β-Al1.5In0.5O3/β-Ga2O3 on β-Al1.5Ga0.5O3(001) by an ML model of a dielectric-dependent hybrid+SOC (remark: this method failed a lab check) -> hole barrier from the first layer into the second -0.15 eV
Sr solute in Cu at 400 K by ML-r²SCAN -> free energy of segregation to grain boundaries -2.00 eV
BaSc2Si3O10 [P2_1/m], Pr incorporated on the Ba sublattice (PrBa) by ML-r2SCAN with HSE06 band edges (remark: further charges may be stable; 4f levels left out) -> transition level above valence band (+1/0) 5.47 eV
MnGa2Se2S2 [R-3m] by ML-HSE -> estimated band gap 1.85 eV
TaNiO3 [R-3], at 300 K by ML-r2SCAN+U -> isotopically pure lattice thermal conductivity 6.3 W/(m K)
amorphous Si79Al13Ti8 oxide by an ML model of a learned potential -> density 2.24 g/cm³
Pbam PbZrO3(100) on C2/m HgCdO2(100) by ML-r2SCAN+rVV10 (remark: this method failed a lab check) -> work of separation 0.74 J/m²
InGa3Se5 (indium gallium selenide) [C2] by ML-r2SCAN+rVV10 -> energy of formation -0.64 eV/atom